Estimated by a model fitted to DFT

SrRuO3(010) covered by Li(110); estimated r2SCAN+rVV10; work of separation: 3.5 J/m²
BiOCl(001) covered by cubic GeTe(100); estimated r2SCAN+rVV10; work of separation: 0.2 J/m²
Th(110) covered by Mo2C(101); estimated r2SCAN+rVV10; work of separation: 3.7 J/m²
CuAu(110) covered by Cu3Al(001); estimated r2SCAN+rVV10; work of separation: 2.9 J/m²
P63/mmc Tc(10-10) on Fm-3m Pt(111); estimated r2SCAN+rVV10; work of separation: 5.1 J/m²
YNbO4(010) covered by 4H SiC(11-20); estimated r2SCAN+rVV10; work of separation: 2.6 J/m²
Ru2Si(100) covered by PtSn(10-10); estimated r2SCAN+rVV10; work of separation: 2.9 J/m²
orthorhombic perovskite-type SrHfO3(001)–Pb(001) interface; estimated r2SCAN+rVV10 (remark: this method failed a lab check: a work of adhesion's change between two substrates); work of separation: 0.5 J/m²
B-type pentoxide-type Ta2O5(111)–V(110) interface; estimated r2SCAN+rVV10 (remark: this method failed a lab check: a work of adhesion's change between two substrates); work of separation: 2.7 J/m²
ZnGeN2(100) covered by Ir(111); estimated r2SCAN+rVV10 (remark: this method failed a lab check: work of separation); work of separation: 2.8 J/m²
CaO2(001) covered by MgO(100); estimated r2SCAN+rVV10; work of separation: 0.5 J/m²
litharge-type PbO(001)–Sn(100) interface; estimated r2SCAN+rVV10 (remark: this method failed a lab check: a work of adhesion's change between two substrates); work of separation: 0.4 J/m²
Re(0001) on C(110) (diamond structure); estimated r2SCAN+rVV10 (remark: this method failed its lab check); work of separation: 5.4 J/m²
Ti3AlC(100) covered by Po(100); estimated r2SCAN+rVV10; work of separation: 2 J/m²
hexagonal La(0001) covered by Ta2Ni(110); estimated r2SCAN+rVV10; work of separation: 3.3 J/m²
LaMg3(111) covered by Sn(110); estimated r2SCAN+rVV10; work of separation: 2.2 J/m²
RuO2(110) covered by Ta5B6(010); estimated r2SCAN+rVV10; work of separation: 3.6 J/m²
tetragonal ZrO2(100) covered by Sn(100); estimated r2SCAN+rVV10 (remark: this method failed a lab check: work of separation); work of separation: 0.6 J/m²
Nb(111) covered by LaRh2(111); estimated r2SCAN+rVV10; work of separation: 3.5 J/m²
TbTe(100) covered by Ni3Si(100); estimated r2SCAN+rVV10; work of separation: 2.6 J/m²
FeNi3(110) covered by TaN(10-11) (P-62m); estimated r2SCAN+rVV10; work of separation: 3.3 J/m²
Fm-3m Co2MnGa(110) on I4/mmm Cs2HgO2(110); estimated r2SCAN+rVV10 (remark: this method failed a lab check: work of separation); work of separation: 1.3 J/m²
perovskite CaSnO3(010) covered by BaCu2O2(001); estimated r2SCAN+rVV10; work of separation: 2.6 J/m²
LaGa2(10-11) covered by TbZn(110); estimated r2SCAN+rVV10; work of separation: 2 J/m²
Pm-3m ScPd3(111) on P63/mmc CrSb(0001); estimated r2SCAN+rVV10; work of separation: 1.9 J/m²
Ba3As2O8(0001) covered by Sb2Te(0001); estimated r2SCAN+rVV10 (remark: this method failed a lab check: work of separation); work of separation: 0.2 J/m²
Bi2Al4O9(001) covered by orthorhombic BaTiO3(010); estimated r2SCAN+rVV10; work of separation: 0.5 J/m²
KMgF3(110) covered by KH(110); estimated r2SCAN+rVV10; work of separation: 0.7 J/m²
Pmmn Ag3Sn(100) on Fm-3m Ag(111); estimated r2SCAN+rVV10; work of separation: 2 J/m²
Pnma YF3(010) on Fm-3m NaF(100); estimated r2SCAN+rVV10; work of separation: 0.5 J/m²
R3m GeTe(11-20) on P-3m1 PtS2(0001); estimated r2SCAN+rVV10; work of separation: 0.3 J/m²
KErS2(10-14) covered by ThO2(110); estimated r2SCAN+rVV10; work of separation: 1.1 J/m²